compound; functional; remark; static dielectric constant
a-Ge10As27Te16Se47; ML-DFT (r2SCAN); a learned potential made the glass; 12.3
a-Ge26As31Se43; ML-DFT (r2SCAN); a learned potential made the glass; 12.4
amorphous Ti64Ge33Ir3 oxide; ML-DFT (r2SCAN); a learned potential made the glass; 17.5
a-Pb13Se51S36; ML-DFT (r2SCAN); a learned potential made the glass; 11.9
amorphous Mg70Se22Y8 oxide; ML-DFT (r2SCAN); a learned potential made the glass; 11.1
amorphous 44.6In2O3·20.7Al2O3·18.2SnO2·16.5ZnO; ML-DFT (r2SCAN); a learned potential made the glass; 14.0
a-Ge27P4Te57Se12; ML-DFT (r2SCAN); a learned potential made the glass; 22.2
amorphous Si58H27N15 at 1.956 g/cm³; ML-DFT (r2SCAN); a learned potential made the glass; 9.8
a-(La2O3)0.82(Al2O3)0.18; ML-DFT (r2SCAN); a learned potential made the glass; 23.9
amorphous Si67W21Ni12 oxide; ML-DFT (r2SCAN); a learned potential made the glass; 5.23
amorphous 22.8B2O3·40TiO2·15.2Nb2O5·22.1TeO2; ML-DFT (r2SCAN); a learned potential made the glass; 16.1
a-Al9Ge35P4Se52; ML-DFT (r2SCAN); a learned potential made the glass; 16.1